Task: estimate the ML-r2SCAN+U result for WSc₂MnO₈ (space group Cmmm) (temp. 300 K).
Answer: phonon thermal conductivity of the isotopically pure crystal 12.7 W/mK

Q: What does ML-r2SCAN+rVV10 with HSE06 band edges give for rhombohedral BaNiF₆ (11-20) covered by hexagonal ZnS (10-10) [4H polytype]?
A: The VBO (ZnS relative to BaNiF₆) is 2.99 eV.

Task: estimate the ML-r2SCAN+U result for the Ga₂S₃(111) surface (space group Ia-3).
Answer: valence band maximum below the vacuum level 6.34 eV

Task: estimate the ML-r2SCAN+rVV10 with HSE06 band edges result for a film of C15 YRh₂ (110) on cubic C (100) (remark: this method failed a lab check).
Answer: n-type barrier height 4.19 eV

Task: estimate the ML-GW (G0W0 from r2SCAN) result for Si₂Te₆As₃S₂ (space group P1).
Answer: estimated bandgap energy 1.25 eV

Task: estimate the ML-r2SCAN result for Pt₈Y₃Sr (space group P3m1) (remark: without LO-TO splitting).
Answer: highest-frequency Γ mode without LO–TO splitting 234 1/cm

Q: What does ML-r2SCAN give for Ti₃Sr₃Se₂SO₁₅ (space group C2/m)?
A: The E_form is -2.55 eV atom⁻¹.

Task: estimate the ML-HSE06 with spin–orbit coupling result for the InAs₁₋ₓPₓ (x = 0.75)/ZnₓMg₁₋ₓSe (x = 0.8125) heterojunction grown on InP(001) (remark: this method failed a lab check).
Answer: VBO (InAs₀.₂₅P₀.₇₅ relative to Zn₀.₈₁₂₅Mg₀.₁₈₇₅Se) 0.62 eV

Task: estimate the ML-r2SCAN result for Ge in Cu at 450 K.
Answer: ΔG_seg (bulk → GB) -0.40 eV

Task: estimate the ML-r2SCAN result for Ru₂Tm₂Pr₃ (space group C2/c).
Answer: Drude plasma energy ħΩ_p 2.02 eV

Q: What does ML-r2SCAN+rVV10 with HSE06 band edges give for a film of CuAu (101) on GeO₂ (110) (rutile structure)?
A: The n-type barrier height is 0.52 eV.

Q: What does ML-r2SCAN+rVV10 give for a rhombohedral Pt₃Te₄ (0001)/cubic BaO (100) junction (remark: this method failed a lab check)?
A: The interfacial work of separation is 0.46 J/m2.

Task: estimate the ML-r2SCAN+rVV10 result for a film of Cu (111) on VN (110) (rock salt type) (remark: this method failed a lab check).
Answer: interfacial work of separation 2.84 J/m2

Q: What does ML-r2SCAN+rVV10 give for a film of Ti (0001) on Pt-ended PtCoO₂ (0001) (delafossite type) (remark: this method failed a lab check)?
A: The interfacial work of separation is 6.59 J/m2.

Q: What does ML-r2SCAN+rVV10 give for AgNaPt(CN)₄·3H₂O (space group Cc)?
A: The m_h is 0.91 m_0.

Q: What does ML-r2SCAN+rVV10 with HSE06 band edges give for cubic BaO (100) covered by β-Zr₂N₂S (0001)?
A: The VBO (Zr₂N₂S relative to BaO) is 0.85 eV.

Q: What does ML-HSE06 give for K₂WS₆Cr (space group P2₁/m)?
A: The estimated bandgap energy is 1.26 eV.

Q: What does ML-HSE06 give for the BiV₃Nb₄Rb₄S₁₂(001) surface (space group Cmm2) (from the bulk band edges)?
A: The valence band maximum below the vacuum level is 2.30 eV.

Task: estimate the ML-r2SCAN+rVV10 result for a film of Ni (111) on HfN (110) (rock salt type) (remark: this method failed a lab check).
Answer: interfacial work of separation 3.91 J/m2

Task: estimate the ML-r2SCAN+rVV10 result for a film of Al₃Sc (111) on LiF (110) (rock salt type) (remark: this method failed a lab check).
Answer: interfacial work of separation 0.55 J/m2

Task: estimate the ML-r2SCAN+rVV10 result for a pyrite-type PdAs₂ (100)/monoclinic NdSe₂ (100) junction (remark: this method failed a lab check).
Answer: interfacial work of separation 0.75 J/m2

Q: What does ML-r2SCAN with HSE06 band edges give for the point defect Er(Sr) in MgSr₂Ge₂O₇ melilite (growth conditions giving the lowest defect formation energy) (remark: further charges may be stable)?
A: The defect formation enthalpy with the Fermi energy at midgap is 0.09 eV.

Task: estimate the ML-r2SCAN result for Ga at infinite dilution in Ru (space group P6₃/mmc).
Answer: enthalpy of dissolution of the solute from its elemental form -0.06 eV

Task: estimate the ML-r2SCAN with HSE06 band edges result for the point defect Br(Se) in ZnSe (space group P6₃mc) (remark: further charges may be stable).
Answer: donor level (0/+) above E_v 2.44 eV

Q: What does ML-r2SCAN give for Ti3Mo2Ge3 (space group Amm2)?
A: The Drude plasma energy ħΩ_p is 2.34 eV.

Task: estimate the ML-r2SCAN+rVV10 result for P-3m1 MgI2(0001) on Pm-3m TaIr3(111) (remark: this method failed a lab check).
Answer: interfacial work of separation 0.64 J/m2

Task: estimate the ML-r2SCAN+rVV10 result for the point defect v(Ag) (q = 0) in TbAg₂YTe₄ (space group P2/m) (Ag-rich conditions).
Answer: E_form 0.06 eV

Q: What does ML-r2SCAN give for Ga₃La₃N₃ClO₄ (space group P3₁)?
A: The m_h is 2.56 m_0.

Task: estimate the ML-r2SCAN+rVV10 result for ML PtSe₂ contacted by VSe₂.
Answer: W_ad (unrelaxed) 0.30 J/m2

Q: What does ML-r2SCAN+U and HSE06 give for SiPO4·H2O (space group C2/c)?
A: The static relative permittivity is 5.30.

Task: estimate the ML-r2SCAN+rVV10 result for GeMn₂Cl₆ (space group P-1).
Answer: m_h 3.5 m_0

Q: What does ML-r2SCAN+rVV10 give for the GeS(211) surface (space group Pnma)?
A: The specific surface energy is 0.40 J/m2.